Estimates for ideal, clean interfaces

| compound | functional | remark | ideal work of separation [J m-2] |
|---|---|---|---|
| Pnma PtGe(001)/Pm-3m NdHg(110) interface | ML-predicted r2SCAN+rVV10 | - | 2.36 |
| Pnma PtSi(100)/I4/mmm MoSi2(001) interface | ML-predicted r2SCAN+rVV10 | - | 3.26 |
| P6/mmm YCu5(0001)/R-3c GaF3(0001) interface | ML-predicted r2SCAN+rVV10 | this method failed a lab check: work of separation | 2.89 |
| P6_322 Ni3N(11-21)/Fm-3m Rh(111) interface | ML-predicted r2SCAN+rVV10 | - | 4.32 |
| P6_3/mmc TaS2(0001)/Fm-3m YH2(111) interface | ML-predicted r2SCAN+rVV10 | - | 2.07 |
| P-3m1 TiTe2(0001)/Pm-3m YAg(111) interface | ML-predicted r2SCAN+rVV10 | - | 1.61 |
| Pnma Nb2C(201)/C2/m NbSb2(10-1) interface | ML-predicted r2SCAN+rVV10 | - | 2.31 |
| Pm-3m Ni3Ge(111)/Pnnm RuP2(010) interface | ML-predicted r2SCAN+rVV10 | this method failed a lab check: work of separation | 3.09 |
| Im-3m Mo(111)/Fm-3m Li2S(110) interface | ML-predicted r2SCAN+rVV10 | this method failed a lab check: work of separation | 1.49 |
| I4/mmm MoSi2(001)/F-43m ScPtSb(100) interface | ML-predicted r2SCAN+rVV10 | this method failed a lab check: work of separation | 2.44 |
| Pnnm CrB4(001)/R-3m SmSI(0001) interface | ML-predicted r2SCAN+rVV10 | this method failed a lab check: work of separation | 0.51 |
| P4/mbm YB4(100) on P63/mmc Nb2GaC(0001) | ML-predicted r2SCAN+rVV10 | - | 3.21 |